Ni6B2P (space group Immm)
functional: ML-r2SCAN
R at λ = 633 nm: 57.0 %

Cs3Y2ThS6 (cesium yttrium thorium sulfide) (space group C2/m)
functional: ML-r²SCAN+rVV10
R at λ = 633 nm: 6.9 %

Ba2InSb2 (barium indium antimonide) (space group Cmc21)
functional: ML-r²SCAN+rVV10
R at λ = 633 nm: 36.6 %

intermetallic PdAg3Au4 (space group R3m)
functional: ML-r2SCAN
R at λ = 633 nm: 71.7 %

La3AsN (space group C2/m)
functional: ML-r²SCAN+rVV10
R at λ = 633 nm: 32.6 %

Th12GaPd2Au3 (space group Pmm2)
functional: ML-r2SCAN
R at λ = 633 nm: 70.0 %

intermetallic Al3Cu2IrGa3 (space group P-62m)
functional: ML-r2SCAN
R at λ = 633 nm: 61.6 %

YNi3C (yttrium nickel carbide) (space group Pm-3m)
functional: ML-r2SCAN
R at λ = 633 nm: 43.2 %

Ba2RhNi3Bi4 (space group P-4m2)
functional: ML-r²SCAN+rVV10
R at λ = 633 nm: 46.4 %

Cd6Sn2OCl (space group Fm-3m)
functional: ML-r2SCAN
R at λ = 633 nm: 50.8 %

intermetallic CaY2Co4Al2 (space group I4/m)
functional: ML-r2SCAN
R at λ = 633 nm: 55.6 %

intermetallic Sc3Zr4Ti (space group Pmm2)
functional: ML-r2SCAN
R at λ = 633 nm: 57.2 %

TaCoSi3 (space group Aea2)
functional: ML-r2SCAN
R at λ = 633 nm: 50.3 %

Sc3Au4Ga2 (space group C2/m)
functional: ML-r2SCAN
R at λ = 633 nm: 52.9 %

intermetallic RuRhAl2 (space group P4/mmm)
functional: ML-r2SCAN
R at λ = 633 nm: 39.7 %

LaPdSi2 (space group Cmcm)
functional: ML-r2SCAN
R at λ = 633 nm: 50.1 %

Y8P3NTe4 (space group R-3m)
functional: ML-r2SCAN
R at λ = 633 nm: 26.8 %

intermetallic Mg8In (space group I4/mmm)
functional: ML-r2SCAN
R at λ = 633 nm: 89.1 %

intermetallic Ca4Mg6Zn2In3 (space group C2/m)
functional: ML-r2SCAN
R at λ = 633 nm: 69.6 %

Ga3N2 (gallium nitride) (space group R-3c)
functional: ML-r²SCAN+rVV10
R at λ = 633 nm: 28.7 %

Ge2BAs2Rh (space group Cmce)
functional: ML-r2SCAN
R at λ = 633 nm: 50.0 %

TbAu2TlAs2 (terbium gold thallium arsenide) (space group P-3m1)
functional: ML-r2SCAN
R at λ = 633 nm: 51.4 %

intermetallic InTaMn2 (space group P4/mmm)
functional: ML-r2SCAN
R at λ = 633 nm: 51.8 %

intermetallic La2RhPt3Zn4 (space group P-4m2)
functional: ML-r2SCAN
R at λ = 633 nm: 56.4 %